1. P21/m V2O5(001) on P4mm PbTiO3(100), fit 2: ML-r²SCAN+rVV10 with HSE06 band edges VBM of the film relative to the substrate -2.4 eV
2. R3c BiFeO3(11-20) on R-3m RbLaO2(10-14): ML-r²SCAN+rVV10 with HSE06 band edges VBM of the film relative to the substrate -0.2 eV
3. Ar(110)/MgF2(101): ML-r²SCAN+rVV10 with HSE06 band edges VBM of the film relative to the substrate -0.5 eV
4. Fm-3m PbSe(110) on P63mc BeO(10-10): ML-r²SCAN+rVV10 with HSE06 band edges VBM of the film relative to the substrate 3.7 eV
5. Ca2Si(001)/BaMg2As2(0001): ML-r²SCAN+rVV10 with HSE06 band edges VBM of the film relative to the substrate 1.2 eV
6. Cmcm DyCl3(021) on I-42m Cu2WS4(001): ML-r²SCAN+rVV10 with HSE06 band edges (remark: 4f levels left out) VBM of the film relative to the substrate -2.1 eV
7. BaNiO3(11-20)/LaTaO4(100): ML-r²SCAN+rVV10 with HSE06 band edges VBM of the film relative to the substrate -0.3 eV
8. Nd2O2Se(0001)/CuInSe2(110): ML-r²SCAN+rVV10 with HSE06 band edges (remark: 4f levels left out) VBM of the film relative to the substrate -0.4 eV
9. Mg2Sn(111)/Ag2SiS3(001): ML-r²SCAN+rVV10 with HSE06 band edges VBM of the film relative to the substrate 2.2 eV
10. MgO(100)/NaI(100): ML-r²SCAN+rVV10 with HSE06 band edges VBM of the film relative to the substrate -0.3 eV
11. LaCuO2(01-12)/BeSe(100): ML-r²SCAN+rVV10 with HSE06 band edges VBM of the film relative to the substrate -1.3 eV
12. SrCl2(111)/BaAu2O4(110), coincidence cell 2: ML-r²SCAN+rVV10 with HSE06 band edges VBM of the film relative to the substrate -1.2 eV
13. LaTaO4(001)/GaSb(110): ML-r²SCAN+rVV10 with HSE06 band edges VBM of the film relative to the substrate -3.7 eV
14. Bi2GeO5(110)/Ba2SnO4(001): ML-r²SCAN+rVV10 with HSE06 band edges VBM of the film relative to the substrate -0.1 eV
15. Ba2CaWO6(101)/cubic HfO2(111): ML-r²SCAN+rVV10 with HSE06 band edges VBM of the film relative to the substrate 1.7 eV
16. Pmc21 ScAlN2(100) [wurtzite (11-20)] on P42/mnm GeO2(100): ML-r²SCAN+rVV10 with HSE06 band edges VBM of the film relative to the substrate 1.9 eV
17. ScAlO3(001)/cubic CuI(100): ML-r²SCAN+rVV10 with HSE06 band edges VBM of the film relative to the substrate -2.8 eV
18. CuInO2(01-12)/Sr3SiO5(110): ML-r²SCAN+rVV10 with HSE06 band edges VBM of the film relative to the substrate 0.7 eV
19. Fm-3m LiBr(100) on Pnma LaLuO3(100): ML-r²SCAN+rVV10 with HSE06 band edges VBM of the film relative to the substrate -0.3 eV
20. Pmc21 AlGaN2(010) [wurtzite (10-10)] on I41/amd GdVO4(110): ML-r²SCAN+rVV10 with HSE06 band edges (remark: 4f levels left out) VBM of the film relative to the substrate 2.1 eV
21. trigonal GeO2(10-10)/ZrO2(110) [P42/mnm]: ML-r²SCAN+rVV10 with HSE06 band edges VBM of the film relative to the substrate -0.9 eV
22. KPrS2(10-14)/GaAs(110): ML-r²SCAN+rVV10 with HSE06 band edges (remark: 4f levels left out) VBM of the film relative to the substrate -1.5 eV
23. ZrS2(0001)/BaSrTi2O6(110) [perovskite (100)]: ML-r²SCAN+rVV10 with HSE06 band edges VBM of the film relative to the substrate -0.1 eV
24. Pbam PbZrO3(100) on Fm-3m K2Se(110): ML-r²SCAN+rVV10 with HSE06 band edges VBM of the film relative to the substrate -0.4 eV